Estimated by a model fitted to DFT

diamond-cubic Ge (Fd-3m), Zn on Ge's site next to interstitial C by surrogate DFT-HSE06 => pairing energy for Fermi level at the conduction band minimum (positive means attraction) 0.42 eV
zinc blende indium monophosphide, Nb-Cr pair (Nb_In–Crᵢ) by ML-estimated DFT-HSE06 => pairing energy for Fermi level at the valence band maximum (positive means attraction) -0.85 eV
wurtzite aluminium nitride, O-Na pair (O_N–Naᵢ) by estimated DFT-HSE06 => pairing energy for neutral pair from neutral constituents (positive means attraction) 2.01 eV
bixbyite diindium trioxide, defect pair of an In vacancy and an interstitial vanadium atom by surrogate DFT-HSE06 => pairing energy for Fermi level at the host's own trapped hole's level (positive means attraction) 0.86 eV
zircon-type hafnium(IV) silicate, C-O pair (C_O–Oᵢ) by ML-estimated DFT-HSE06 => pairing energy for (C_O–Oᵢ)⁺¹ formed from C_O⁺¹ + Oᵢ⁰ (positive means attraction) 5.23 eV
ZrO2 (P21/c), W migration by the interstitial mechanism, monoclinic, charge +3 by ML-predicted DFT-HSE06 => migration barrier 2.68 eV
low quartz (silicon(IV) oxide), As-Cr pair (As_Si–Crᵢ) by ML-estimated DFT-HSE06 => pairing energy for neutral pair from neutral constituents (positive means attraction) 2.95 eV
4H-carborundum, Mg-Se pair (MgSi–SeSi) by surrogate DFT-HSE06 => pairing energy for (Mg_Si–Se_Si)⁰ formed from Mg_Si⁻² + Se_Si⁺² (positive means attraction) 2 eV
beta-trisilicon tetranitride, Be-H pair (Beᵢ–Hᵢ) by ML-DFT-HSE06 (remark: shallow levels aren't counted) => (+1/-1) transition level above the valence band 4.48 eV
cubic diamond (carbon), Sc-Co pair (Sc_C–Coᵢ) by ML-DFT-HSE06 (remark: shallow levels aren't counted) => (+1/0) donor level above the valence band 1.11 eV
zinc blende gallium monoarsenide, Lu-vacancy pair (LuGa–VGa) by surrogate DFT-HSE06 (remark: shallow levels aren't counted) => (-1/-2) double acceptor level below the conduction band 0.82 eV
ferroelectric orthorhombic hafnium(IV) oxide, vacancy-Cu pair (V_O–Cuᵢ) by estimated DFT-HSE06 => pairing energy for (V_O–Cuᵢ)⁺³ formed from V_O⁺² + Cuᵢ⁺¹ (positive means attraction) 0.36 eV
diamond cubic Si (Fd-3m), P on Si's site next to interstitial Cu by estimated DFT-HSE06 => pairing energy for neutral pair from neutral constituents (positive means attraction) 0.45 eV
tetragonal strontium titanium trioxide (I4/mcm), interstitial Si (Siᵢ) diffusion, tetragonal, neutral by estimated DFT-r2SCAN => migration barrier 1.26 eV
c-boron monoarsenide, Y-vacancy pair (YB–VAs) by ML-estimated DFT-HSE06 (remark: shallow levels aren't counted) => (0/-1) acceptor level below the conduction band 0.7 eV
wurtzite gallium mononitride, Zr-Be pair (Zr_Ga–Beᵢ) by ML-DFT-HSE06 (remark: shallow levels aren't counted) => (+3/+1) transition level above the valence band 2.81 eV